Surrogate-model predictions for known or invented materials (not calculations):

## Zn (0001) deposited on calcite-type MgCO3 (10−14)
ML-r2SCAN+rVV10 with HSE06 band edges results
electron Schottky barrier: 2.5 eV

## Hf (0001) deposited on ZrO2-terminated cubic perovskite-type BaZrO3 (001)
ML-r2SCAN+rVV10 with HSE06 band edges results
electron Schottky barrier: 0.6 eV

## Re (0001) deposited on wolframite-type InTaO4 (010)
ML-r2SCAN+rVV10 with HSE06 band edges results
electron Schottky barrier: 1.6 eV

## Zr (0001) deposited on X1 oxyorthosilicate-type La2SiO5 (100)
ML-r2SCAN+rVV10 with HSE06 band edges results
electron Schottky barrier: 1.6 eV

## Os (0001) deposited on zircon-type HfSiO4 (100)
ML-r2SCAN+rVV10 with HSE06 band edges results
electron Schottky barrier: 3.0 eV

## CoAl (110) deposited on TiO2 (110) (rutile type)
ML-r2SCAN+rVV10 with HSE06 band edges results
electron Schottky barrier: 0.4 eV

## Cu3Au (111) deposited on Ga2O3 (100) (β-gallia type)
ML-r2SCAN+rVV10 with HSE06 band edges results
electron Schottky barrier: 0.7 eV

## NiAl(110) on SiO2(0001) (quartz structure)
ML-r2SCAN+rVV10 with HSE06 band edges results
electron Schottky barrier: 2.8 eV